Surrogate-model predictions

[ML-predicted hybrid DFT (HSE06)] monoclinic HfO2 (space group No. 14), selenium–fluorine defect pair (Se_O–F_i) (remark: shallow levels aren't counted): (+1/-1) charge transition level above the VBM = 2.48 eV
[estimated hybrid DFT (HSE06)] 4H-SiC, chlorine–fluorine defect pair (Cl_C–F_C) (remark: shallow levels aren't counted): (+3/+2) charge transition level above the VBM = 1.5 eV